Read every value below as a machine-learned estimate of what the stated method would give, not as a calculation or measurement. Some random noise has been added.

The bulk-to-interface transfer energy (dopant energy at the best interface site minus that in the semiconductor) obtained with ML-estimated DFT-r2SCAN for the Se-on-Ge substitution located at the Ge(110)/TaSi₂ boundary (remark: an idealized interface) is about -2.3 eV.
Within the ML-estimated DFT-r2SCAN approximation, the segregation energy (energy change on moving the dopant from inside the semiconductor to its most stable interface site) for a single F interstitial at the interface between YCu₂ (relaxed from COD 2310298) and Si(111) (remark: an idealized interface) takes the value -2.0 eV.
ML-estimated DFT-HSE06 E$_{bind}$ for neutral defects (> 0 is attractive) for a defect pair of In replacing Si and a vanadium interstitial defect in zinc-blende Si$_{0.5}$Ge$_{0.5}$ (long-range-ordered alloy): 1.56 eV.
In ML-estimated DFT-r2SCAN, the interfacial segregation energy (energy at the preferred interface site, taking the semiconductor interior as zero) associated with N at an interstitial site at the interface that SiGe(110) forms with IrGe (remark: an idealized interface) is -0.91 eV.
Based on ML-estimated DFT-r2SCAN, the segregation energy per dopant atom for the O interstitial in the interfacial region of PdSi/Ge(111) (remark: an idealized interface) is estimated at -0.8 eV.
In this work, the relaxed work of separation for the Mg(0001)/Ti-terminated 211 MAX-type Ti₂AlN(0001) interface with a sheet density of 4.0e14 B atoms per cm² (remark: not checked against measurements) at the ML-estimated DFT-r2SCAN level is about 3.0 J m⁻².
Going by ML-estimated DFT-HSE06, the binding energy (positive if they attract) (between neutral defects) for the Mn–S complex (Mn_Ge–S_Si) in zinc-blende Si0.5Ge0.5 (compositionally ordered alloy) should be 2.0 eV.
Applied to Li(110) in contact with rock salt-type HfC(110) across an interface containing 3/4 ML of Zr (remark: not checked against measurements), ML-estimated DFT-r2SCAN gives the work of separation after relaxation as about 1.9 J m⁻².
For the interstitial-to-cluster binding energy for a complex of one vacancy and two C on adjoining lattice sites in diamond cubic Si after capturing a single Ru interstitial (remark: all defects neutral), the ML-estimated DFT-HSE06 value is 3.8 eV.
The impurity-modified work of separation obtained with ML-estimated r²SCAN+rVV10 for Sc(0001) bonded to In₂O₃(110) (bixbyite type) with 8.3 atoms of Cl per square nanometre in between (remark: this method failed a lab check: a work of adhesion's change between two substrates) is about 4.44 J m⁻².
ML-estimated DFT-r2SCAN predicts the best-site segregation energy for substitutional Zn placed at the Tm-on-SiGe(110) interface (remark: an idealized interface) to be -1.3 eV.
